# Estimates from a network trained on simulations for real and hypothetical materials

Crystal & Space group & System & Functional & Remark & Result \\
\hline
tetragonal In₂S₃ & I4₁/amd & Ga_In defect & ML-r2SCAN with HSE06 band edges & further charges may be stable & (0/+) charge transition level above the VBM 0.3 eV \\
Dy₂O₃(110) [Ia3̄] with a Na(100) [Im3̄m] overlayer & - & - & ML-r2SCAN+rVV10 & this method failed a lab check & work of separation per unit area 0.7 J/m2 \\
hexagonal NbCrB & P6̄2m & - & ML-r2SCAN, from the Fermi surface & - & mean free-carrier plasma frequency ω_pl 2.8 eV \\
tetragonal Au₄Ag₃Sn & I4/mmm & - & ML-HSE06 hybrid DFT & - & predicted band-gap energy 0.0 eV \\
amorphous Al56Ti28La16 oxide & - & - & ML-r2SCAN meta-GGA & a learned potential made the glass & dielectric constant κ (static) 16 \\
TaN on β-Ga2O3(001) & - & - & ML-r2SCAN with HSE06 band edges & this method failed a lab check & electron injection barrier 0.1 eV \\
monoclinic PbSF & C2/m & - & ML-HSE06 hybrid DFT & - & predicted band-gap energy 1.9 eV \\
CeYTl2Br8 & I41/a & - & ML-r2SCAN+rVV10 & - & CBM effective mass 34 m_e \\
tetragonal CaZr₂ON₂ & P4/nmm & - & ML-r2SCAN meta-GGA & - & bulk modulus B_0 194 GPa \\
amorphous 37.9Al₂O₃–44.1SiO₂–11MgO–6.9TiO₂ (mol%) & - & - & ML-HSE06 hybrid DFT & a learned potential made the glass & predicted E_gap (incl. tail states) 4.7 eV \\
amorphous Sn62Te24Se14 & - & - & ML-r2SCAN+rVV10 & a learned potential made the glass & volumetric mass density 5.9 g/cm3 \\
ZnF₂(110) with a Co(0001) overlayer & - & - & ML-r2SCAN+rVV10 with HSE06 band edges & - & electron injection barrier 1.7 eV \\
LaSr6Mg2 & C2/m & - & ML-r2SCAN meta-GGA & - & bulk modulus B_0 15 GPa \\
rhombohedral Nb₂SnS₃O₃ & R32 & vanadium substituting for Nb & ML-r2SCAN with HSE06 band edges & further charges may be stable & (-/0) charge transition level above the VBM 0.7 eV \\
interface between ZrMo₂ and Si(110) & - & - & ML-r2SCAN with HSE06 band edges & this method failed a lab check & electron injection barrier 0.3 eV \\
1L SnS₂ on a Mo(110) electrode & - & - & ML-r2SCAN+rVV10 & - & energy per unit area to separate the interface into unrelaxed slabs 7.7 J/m2 \\
tetragonal SrPtCuSb₂ & I4̄m2 & - & ML-r2SCAN meta-GGA & - & predicted band-gap energy 0.0 eV \\
(100) cubic NaBa₄Ta₃O₁₂ surface & Im3̄m & from the bulk band edges & ML-HSE06 hybrid DFT & - & ionization potential (IP) 5.0 eV \\
orthorhombic NaLi₃TiTeSe₃ & P2₁2₁2₁ & - & ML-GW (G0W0@r2SCAN) & - & predicted band-gap energy 3.6 eV \\
orthorhombic KCuSc₂S₄ & Cmcm & - & ML-r2SCAN meta-GGA & - & predicted band-gap energy 0.9 eV \\
Mo₆₆Y₂₄B₁₀ metallic glass & - & - & ML-r2SCAN meta-GGA & a learned potential made the glass & volumetric mass density 7.7 g/cm3 \\
1L SnSe₂ on an Au(111) electrode & - & - & ML-r2SCAN+rVV10 & - & energy per unit area to separate the interface into unrelaxed slabs 0.8 J/m2 \\
trigonal InTl(SF₄)₂ & P3̄ & - & ML-r2SCAN meta-GGA & - & hole eff. mass 6 m_e \\
interface between largely disordered BaW and ZrO₂, with 2 interfacial O atoms per nm² & - & - & ML-r2SCAN meta-GGA & a learned potential made the glass; this method failed a lab check & gate electrode EWF 3.4 eV \\
a-Fe₃₈B₃₇Si₂₅ & - & - & ML-r2SCAN meta-GGA & a learned potential made the glass; the modulus is about 15% above a fully relaxed glass's & elastic modulus 205 GPa \\
(131) orthorhombic Zr₁₁Sc₇Si₂N₁₈ surface & Cmcm & - & ML-r2SCAN+rVV10 & - & surface energy σ 2.2 J/m2 \\
rhombohedral Ba₃Sr₆Dy₃Sc₂InO₁₈ & R3̄c & - & ML-r2SCAN meta-GGA & - & CBM effective mass 0.8 m_e \\
tetragonal Sc₂WO₆ & P4₂/mnm & Fᵢ defect & an ML model of the study of a defect (r2SCAN, against HSE06's band edges) & further charges may be stable & defect formation energy at mid-gap under the most favorable growth conditions 2.1 eV \\
Os5Hf3 & P4/mmm & (001) surface & ML-r2SCAN meta-GGA & - & surface energy σ 2.8 J/m2 \\
a-Ge₂₁Te₃₉S₄₀ & - & - & ML-r2SCAN+rVV10 & a learned potential made the glass & elastic modulus 17 GPa \\
Ca2Zn5Ni4 & Fmmm & Ni and Zn on each other's sites, charge: 0 & ML-r2SCAN meta-GGA & - & E_f (close antisite pair) 0.2 eV \\
PtGe₂(010) [Pnnm] contact on AlN(112̄0) [P6₃mc] & - & - & ML-r2SCAN+rVV10 with HSE06 band edges & this method failed a lab check & electron injection barrier 2.7 eV \\